Machine-learning estimates for possibly hypothetical materials (not calculations):

ML-r2SCAN+rVV10 predicts that triclinic C4H7N8NaO3 [P-1] has a G-modulus of 10.4 GPa.

ML-r2SCAN meta-GGA predicts that TiNb4V3Pt2W2 [C2] has a G-modulus of 101 GPa.

ML-r2SCAN meta-GGA predicts that GdNi3AlB [P6/mmm] has a G-modulus of 72 GPa.

ML-r2SCAN meta-GGA gives CsNd10Se12 [P21/m] a G-modulus of 26.4 GPa.

ML-r2SCAN meta-GGA gives cubic Sc3In5O12 [Ia-3d] a G-modulus of 46.6 GPa.

ML-r2SCAN+U predicts that orthorhombic BiCr2SbO8 [Cmmm] has a G-modulus of 100 GPa.

ML-DFT (PBEsol) predicts that rhombohedral GaPbO [R-3m] has a G-modulus of 16.9 GPa.

ML-r2SCAN meta-GGA gives trigonal Li9PuHf14NpN25 [P3_1] a G-modulus of 116 GPa.

ML-r2SCAN+rVV10 gives rhombohedral Mg2SeBr2 [R-3m] a G-modulus of 17.4 GPa.

ML-r2SCAN meta-GGA gives orthorhombic Ga2TlPb3 [Cmmm] a G-modulus of 6.7 GPa.

ML-r2SCAN meta-GGA gives monoclinic Sr2Mg4Mn15AlCu12 [C2] a G-modulus of 42.1 GPa.

ML-r2SCAN meta-GGA predicts that Cu3AlSnS2 [C2/m] has a G-modulus of 24.6 GPa.

ML-DFT (PBEsol) gives cubic HoO (holmium monoxide) [Fm-3m] a G-modulus of 86 GPa.

ML-r2SCAN+rVV10 gives rhombohedral KBe4P3 [R-3m] a G-modulus of 51 GPa.

ML-r2SCAN meta-GGA predicts that monoclinic Er2Fe2Ge2C [C2/m] has a G-modulus of 68 GPa.

ML-r2SCAN meta-GGA predicts that hexagonal Sr15Zn9Sn10Au6 [P6/mmm] has a G-modulus of 27.5 GPa.

ML-r2SCAN+rVV10 predicts that SrCuSbH [P4/nmm] has a G-modulus of 26.8 GPa.

ML-r2SCAN+rVV10 gives NbWS4 [Pm] a G-modulus of 37.1 GPa.

ML-r2SCAN meta-GGA predicts that cubic RbKSb2O6 [Fm-3m] has a G-modulus of 105 GPa.

ML-r2SCAN meta-GGA predicts that rhombohedral Nb8AuAs5 [R3c] has a G-modulus of 75 GPa.

ML-r2SCAN meta-GGA gives rhombohedral Mg9B5 [R-3c] a G-modulus of 46.3 GPa.

ML-r2SCAN+rVV10 gives P4N4F8 [P21/c] a G-modulus of 8.5 GPa.

ML-r2SCAN+rVV10 predicts that orthorhombic C4H6N2O [Fdd2] has a G-modulus of 6.6 GPa.

ML-r2SCAN+rVV10 predicts that triclinic CP4Cl12 [P-1] has a G-modulus of 5.1 GPa.

ML-r2SCAN+rVV10 gives monoclinic Tl2PtS3 [C2/m] a G-modulus of 13.0 GPa.

ML-r2SCAN meta-GGA predicts that cubic Mn4Zn3Si20 [Pm-3n] has a G-modulus of 73 GPa.

ML-r2SCAN meta-GGA predicts that tetragonal Ni7GaSb2As2 [I4/mmm] has a G-modulus of 54 GPa.

ML-r2SCAN meta-GGA predicts that monoclinic CuZrSbO5 [P2_1/c] has a G-modulus of 45.3 GPa.

ML-r2SCAN+rVV10 predicts that monoclinic C13H9CoN5O5 [C2/c] has a G-modulus of 10.3 GPa.

ML-r2SCAN meta-GGA predicts that tetragonal MgPGaPd2 [I4mm] has a G-modulus of 26.9 GPa.

ML-DFT (PBEsol) predicts that rhombohedral CrGaSn2Pt9Au5 [R3m] has a G-modulus of 42.0 GPa.

ML-r2SCAN meta-GGA gives Ni3ZrO6 [Cmm2] a G-modulus of 74 GPa.